A fitted model's guesses (not first-principles results):

[ML-r2SCANh] BaTiV2O8 (P-3m1): ε∞ = 3.96
[ML-r2SCAN+rVV10] amorphous Mo35Si31Y24Ge10 oxide (remark: a learned potential made the glass): density = 4.23 g cm⁻³
[ML-r2SCAN and r2SCAN+rVV10] LiAl2PS2 (Pnnm): εs = 7.4
[ML-r2SCAN+rVV10 with HSE06 band edges] SrTiO3(100) [Pm-3m] on a Ta2O5(110) [C2/c] substrate: valence-band edge of SrTiO3 above that of Ta2O5 = 0.28 eV
[ML-HSE06] Pb4SnTeS4 (R3m): ε∞ = 17.5
[ML-r2SCAN+rVV10] two-layer AgGaP2Se6 (remark: this method failed a lab check): ideal work of separation = 0.266 J m⁻²
[ML-r2SCAN+U and HSE06] Fr2RbCoF6 (Immm): εs = 7.7
[ML-r2SCAN+rVV10 on a learned potential's paths] FeNbTe5 (P21/m), Te interstitial migration, path: the easiest: barrier height for migration = 0.25 eV
[ML-HSE06 with spin–orbit coupling] InAs0.6875P0.3125–CdSe heterointerface, (001) orientation, at the in-plane lattice constant of CdTe (remark: this method failed a lab check): conduction-band edge of CdSe above that of InAs0.6875P0.3125 = 0.34 eV
[ML-r2SCAN] NbAl2C3 (R3m), (11-20) surface: surface energy = 1.58 J m⁻²
[ML-r2SCAN] Ti25W5N29 (P4/m): E_form = -1.67 eV per atom
[ML-r2SCAN] amorphous Si–W–O–N (33.4 at.% Si, 3.7 at.% W, 32.7 at.% O and 30.2 at.% N) (remark: a learned potential made the glass): static k value = 6.99